Estimated by a model fitted to DFT

According to estimated HSE06, a complex of Li in place of one In atom and Mo substituting for In in bixbyite In2O3 has a fixed-charge binding energy (q = 0) of 1.83 eV.